Estimated by a model fitted to DFT

With ML-r2SCAN+rVV10, we obtain for La(100) (Fm-3m) on a V3Sn(100) (Pm-3n) substrate a work of separation of 2.59 J/m2.
Calculations on SiO2(10-10) (P3_221) on a PbO(100) (Pbcm) substrate with ML-r2SCAN+rVV10 yield a work of separation of 1.38 J/m2.
Calculations on ScB12(111) (Fm-3m) on a FeB(001) (Pnma) substrate with ML-r2SCAN+rVV10 yield a work of separation of 4.97 J/m2.
Calculations on AlTi4N3(0001) (P6_3/mmc) on a RbPrSe2(10-11) (R-3m) substrate with ML-r2SCAN+rVV10 (remark: this method failed a lab check: work of separation) yield a work of separation of 1.29 J/m2.
With ML-r2SCAN+rVV10, we obtain for Pm-3m CoGa(110) on Fd-3m LiGa(110) a work of separation of 2.14 J/m2.
With ML-r2SCAN+rVV10, we obtain for Fm-3m YP(100) on P63/mmc Re(10-10) a work of separation of 2.88 J/m2.
With ML-r2SCAN+rVV10, we obtain for LiPb(11-20) (R-3m) on a GeTe(110) (Fm-3m) substrate (remark: this method failed a lab check: work of separation) a work of separation of 0.67 J/m2.
Calculations on W(100) (Pm-3n) on a PtS(101) (P4_2/mmc) substrate with ML-r2SCAN+rVV10 (remark: this method failed a lab check: work of separation) yield a work of separation of 3.54 J/m2.
With ML-r2SCAN+rVV10, we obtain for P6/mmm TaB2(0001) on Pm-3m TaIr3(111) a work of separation of 5.99 J/m2.
With ML-r2SCAN+rVV10, we obtain for YSi2(103) (I4_1/amd) on a MnPd(110) (P4/mmm) substrate a work of separation of 2.92 J/m2.
With ML-r2SCAN+rVV10, we obtain for Pt2Si(101) (I4/mmm) on an YSi2(10-11) (P6/mmm) substrate a work of separation of 2.31 J/m2.
Calculations on Al(001) in contact with IrO2(101) with ML-r2SCAN+rVV10 (remark: this method has passed no lab check, and failed one on pairs that react) yield a work of separation of 4.76 J/m2.
With ML-r2SCAN+rVV10, we obtain for NbO(100) (Pm-3m) on a CsAu(100) (Pm-3m) substrate (remark: this method failed a lab check: work of separation) a work of separation of 1.41 J/m2.
With ML-r2SCAN+rVV10, we obtain for W(100) (Im-3m) on a CsCuO(010) (Cmcm) substrate (remark: this method failed a lab check: work of separation) a work of separation of 0.56 J/m2.
Calculations on CuAlS2(101) (I-42d) on a Na2O(110) (Fm-3m) substrate with ML-r2SCAN+rVV10 yield a work of separation of 1.17 J/m2.
With ML-r2SCAN+rVV10, we obtain for LaS(100) (Fm-3m) on a BP(100) (F-43m) substrate (remark: this method failed a lab check: work of separation) a work of separation of 1.67 J/m2.
With ML-r2SCAN+rVV10, we obtain for Pm-3m VTc(110) on P63/mmc Ti(10-10) a work of separation of 4.88 J/m2.
Calculations on HgIn(01-12) (R-3m) on a GeTe(11-20) (R3m) substrate with ML-r2SCAN+rVV10 (remark: this method failed a lab check: work of separation) yield a work of separation of 0.73 J/m2.
With ML-r2SCAN+rVV10, we obtain for P63/mmc K3Bi(0001) on P63/mmc MoS2(0001) a work of separation of 0.42 J/m2.
Calculations on Ir3Si4(100) (Pnma) on a BaSrTi2O6(110) (I4mm) [perovskite (100)] substrate with ML-r2SCAN+rVV10 (remark: this method failed a lab check: work of separation) yield a work of separation of 1.93 J/m2.
With ML-r2SCAN+rVV10, we obtain for CrB4(001) (Pnnm) on a SrSb2O6(10-11) (P-31m) substrate (remark: this method failed a lab check: work of separation) a work of separation of 2.16 J/m2.
With ML-r2SCAN+rVV10, we obtain for ScB12(110) (Fm-3m) on a Ti3SiC2(0001) (P6_3/mmc) substrate a work of separation of 5.51 J/m2.
Calculations on P63/mmc NiAs(10-10) on P63/mmc InSe(0001) with ML-r2SCAN+rVV10 (remark: this method failed a lab check: work of separation) yield a work of separation of 0.27 J/m2.
With ML-r2SCAN+rVV10, we obtain for ZnO(0001)B (P6_3mc) on a K3P(10-10) (P6_3/mmc) substrate a work of separation of 1.51 J/m2.